Neural-network predictions:

Formula & Method & Remark & Static dielectric constant \\
\hline
non-crystalline La₂₅.₇Sr₁₇.₉O₅₆.₄ & ML-r²SCAN & a learned potential made the glass & 20 \\
non-crystalline GeSiSbTe (atomic ratio Ge:Si:Sb:Te = 40:14:13:33) & ML-r²SCAN & a learned potential made the glass & 24 \\
non-crystalline Ti₂₈.₇Si₄.₇O₆₆.₇ & ML-r²SCAN & a learned potential made the glass & 24 \\
non-crystalline Al₂₇.₆Si₁₁.₈O₅₁.₅N₉.₁ & ML-r²SCAN & a learned potential made the glass & 8 \\
non-crystalline Al₂₀.₄Si₁₉.₆O₄₀.₈N₁₉.₂ & ML-r²SCAN & a learned potential made the glass & 8 \\
amorphous Si90Al10 oxynitride with 30% N & ML-r²SCAN & a learned potential made the glass & 5.5 \\
non-crystalline LuSiAs (atomic ratio Lu:Si:As = 58:33:9) & ML-r²SCAN & a learned potential made the glass & 16 \\
non-crystalline Si₃₁.₃Lu₁₀.₄O₁₈.₇N₃₉.₇ & ML-r²SCAN & a learned potential made the glass & 10 \\